{"formula": "B4FeMoPuW", "sg": "P-42m", "xc": "ML-DFT-r2SCAN", "plasma energy ħω_p [eV]": 1.93}
{"formula": "Sr2CaAl6Cu4Pd3", "sg": "P-4m2", "xc": "ML-DFT-r2SCAN", "plasma energy ħω_p [eV]": 4.87}
{"formula": "Ni5P2Sr", "sg": "Immm", "xc": "ML-DFT-r2SCAN", "plasma energy ħω_p [eV]": 3.20}
{"formula": "In4LaPdPt3Sr3", "sg": "Pnma", "xc": "ML-DFT-r2SCAN", "plasma energy ħω_p [eV]": 2.97}
{"formula": "Ac12Ag8LaMg2Pt4", "sg": "P-421m", "xc": "ML-DFT-r2SCAN", "plasma energy ħω_p [eV]": 2.56}
{"formula": "Ba2La2Sb2Te", "sg": "I4/mmm", "xc": "ML-r2SCAN+rVV10", "plasma energy ħω_p [eV]": 2.35}
{"formula": "ordered Ba0.5Ca0.5PdAl2", "sg": "Amm2", "xc": "ML-DFT-r2SCAN", "plasma energy ħω_p [eV]": 3.98}
{"formula": "V4WY5", "sg": "P4/mmm", "xc": "ML-DFT-r2SCAN", "plasma energy ħω_p [eV]": 2.22}
{"formula": "CuGa2Ir6Mg3Pt", "sg": "R3m", "xc": "ML-DFT-r2SCAN", "plasma energy ħω_p [eV]": 5.94}
{"formula": "ScHf2Pd3", "sg": "P4/mmm", "xc": "ML-DFT-r2SCAN", "plasma energy ħω_p [eV]": 5.31}
{"formula": "Ca3In8MnRh5Sc7", "sg": "Cmcm", "xc": "ML-DFT-r2SCAN", "plasma energy ħω_p [eV]": 2.26}
{"formula": "Au2Cd9InLa12S2Y", "sg": "Pmm2", "xc": "ML-DFT-r2SCAN", "plasma energy ħω_p [eV]": 2.10}
{"formula": "ZrGa6Sb2Ir6Ru3", "sg": "F-43m", "xc": "ML-DFT-r2SCAN", "plasma energy ħω_p [eV]": 3.09}
{"formula": "AlNi8Cu2", "sg": "C2/m", "xc": "ML-DFT-r2SCAN", "plasma energy ħω_p [eV]": 4.38}
{"formula": "SiTi2", "sg": "Pnma", "xc": "ML-DFT-r2SCAN", "plasma energy ħω_p [eV]": 2.23}
{"formula": "Ge2MoZr2", "sg": "P4/mbm", "xc": "ML-DFT-r2SCAN", "plasma energy ħω_p [eV]": 2.36}
{"formula": "FeLi3", "sg": "Pm-3m", "xc": "ML-DFT-r2SCAN", "plasma energy ħω_p [eV]": 4.69}
{"formula": "Zr3CuIr2Zn3", "sg": "P-62m", "xc": "ML-DFT-r2SCAN", "plasma energy ħω_p [eV]": 3.73}
{"formula": "Cu2GaPd", "sg": "Fmmm", "xc": "ML-DFT-r2SCAN", "plasma energy ħω_p [eV]": 6.74}
{"formula": "IrPtSc2", "sg": "P4/mmm", "xc": "ML-DFT-r2SCAN", "plasma energy ħω_p [eV]": 6.11}
{"formula": "C8Hf7Th", "sg": "Fm-3m", "xc": "ML-DFT-r2SCAN", "plasma energy ħω_p [eV]": 3.07}
{"formula": "AuBaLa2Pd", "sg": "P4/nmm", "xc": "ML-DFT-r2SCAN", "plasma energy ħω_p [eV]": 2.79}
{"formula": "YAl2", "sg": "Fd-3m", "xc": "ML-DFT-r2SCAN", "plasma energy ħω_p [eV]": 3.80}
{"formula": "In3Sb15Pb2C3N2", "sg": "P42/nnm", "xc": "ML-DFT-r2SCAN", "plasma energy ħω_p [eV]": 1.95}